Neural-network predictions for real and hypothetical materials (not simulated directly)

1. monoclinic O5 Si1 Sr1 Ti1 [C2/c], H at an interstitial site (H(i)), in the growth that favours it most: ML-r2SCAN with HSE06 band edges (remark: further charges may be stable) defect formation energy with E_F halfway between the VBM and CBM -0.26 eV
2. Ca6La2Hf4MgIn3 [R3m], (0001) surface: ML-r²SCAN E_surf 0.65 J/m^2
3. monoclinic In7 La3 Rh4 [P2_1/c]: ML-r²SCAN bare plasma frequency ω_pl 2.70 eV
4. a-Hf0.39Ba0.34Si0.27O0.601N0.706: ML-r2SCAN+rVV10 (remark: a learned potential made the glass) formation energy E_f -2.29 eV/atom
5. a-Si15C33S52: ML-r2SCAN+D3 (remark: a learned potential made the glass) energy of formation -0.56 eV/atom
6. monoclinic Cu1 Sc1 Se2 [C2/m]: ML-r²SCAN incompressibility 67 GPa
7. InSe(0001) (P6_3/mmc) on a hexagonal HfB2(0001) substrate: ML-r2SCAN+rVV10 (remark: this method failed a lab check) work of separation 2.42 J/m^2
8. triclinic Cl2 Cu1 Se2 [P-1]: ML-HSE06 predicted E_gap 1.31 eV
9. hexagonal C4 Mo1 Os1 Re4 [P-6m2]: ML-r²SCAN predicted E_gap 0.00 eV
10. tetragonal As1 La1 O1 Sr1(110) [P-4b2]: ML-r2SCAN+rVV10 E_surf 0.86 J/m^2
11. rhombohedral Ag3 N1 O3 Se1 [R3c], C substituting for N (C(N)): ML-HSE06 (remark: further charges may be stable) trap level E_t − E_v (0/1+) 0.40 eV
12. tetragonal Ba2 Ca2 Ge2 N6 Sr1 [P4], Cr substituting for Ca (Cr(Ca)): ML-HSE06 (remark: further charges may be stable) trap level E_t − E_v (0/1+) 1.69 eV